Surrogate-model predictions

{"formula": "β-Ga2O3", "sg": "C2/m", "case": "S on O's site next to interstitial Mn", "xc": "ML-predicted HSE", "binding energy (positive if they attract) (between neutral defects) [eV]": 0.01}
{"formula": "cubic yttria", "sg": "No. 206", "case": "gallium–titanium defect pair (Ga_{Y}–Ti_{Y})", "xc": "surrogate HSE", "binding energy (positive if they attract) (Ga_Y(0) + Ti_Y(-1) → Ga_Y–Ti_Y(-1)) [eV]": 0.44}
{"formula": "alpha-germanium", "case": "phosphorus–ruthenium defect pair (P_{Ge}–Ru_{Ge})", "xc": "ML-predicted HSE", "binding energy (positive if they attract) (between neutral defects) [eV]": 0.44}
{"formula": "baddeleyite-type hafnia", "case": "vacancy–nickel defect pair (V_{O}–Ni_{i})", "xc": "ML-HSE", "binding energy (positive if they attract) (v_O(0) + Ni_i(0) → v_O–Ni_i(0)) [eV]": 1.09}
{"formula": "diamond cubic Si", "sg": "Fd-3m", "case": "Ag on Si's site next to B on Si's site", "xc": "estimated HSE", "binding energy (positive if they attract) (Ag_Si(+1) + B_Si(-1) + h⁺ → Ag_Si–B_Si(+1)) [eV]": 0.73}
{"formula": "monoclinic InGaZnO4 (IGZO)", "sg": "No. 10", "case": "magnesium–beryllium defect pair (Mg_{Ga}–Be_{i}), long-range-ordered alloy", "xc": "ML-predicted HSE", "binding energy (positive if they attract) (Fermi level at the valence band's top) [eV]": 0.61}
{"formula": "m-zirconium dioxide", "case": "hafnium–manganese defect pair (Hf_{Zr}–Mn_{i})", "xc": "surrogate HSE", "binding energy (positive if they attract) (Hf_Zr(0) + Mn_i(-1) → Hf_Zr–Mn_i(-1)) [eV]": 0.08}
{"formula": "hexagonal La2O3", "sg": "P-3m1", "case": "B on La's site next to interstitial F", "xc": "estimated HSE", "binding energy (positive if they attract) (B_La(-2) + F_i(-1) → B_La–F_i(-3)) [eV]": 0.37}
{"formula": "cubic diamond (carbon)", "case": "chromium–manganese defect pair (Cr_{i}–Mn_{i})", "xc": "ML-estimated HSE", "binding energy (positive if they attract) (Fermi level at the valence band's top) [eV]": -1.7}
{"formula": "rutile GeO2", "sg": "P42/mnm", "case": "K on Ge's site next to interstitial K", "xc": "surrogate HSE", "binding energy (positive if they attract) (between neutral defects) [eV]": 3.89}
{"formula": "cubic indium(III) oxide", "case": "vacancy–copper defect pair (V_{O}–Cu_{i})", "xc": "ML-predicted HSE", "binding energy (positive if they attract) (Fermi level at the host's own trapped hole's level) [eV]": -1.32}
{"formula": "monoclinic HfZrO4 (HZO)", "sg": "No. 7", "case": "scandium–oxygen defect pair (Sc_{Zr}–O_{i}), long-range-ordered alloy", "xc": "ML-predicted HSE", "binding energy (positive if they attract) (Fermi level at the host's own trapped hole's level) [eV]": 0.57}